crystal & space group & case & theory & ionisation energy [eV] \\
\hline
monoclinic Mn2 Na2 S3(31-1) & #15 & from the bulk band edges & ML-r2SCAN+rVV10 & 4.7 \\
monoclinic Cl7 Se5 Zr3(100) & #5 & from the bulk band edges & ML-hybrid DFT (HSE06) & 6.3 \\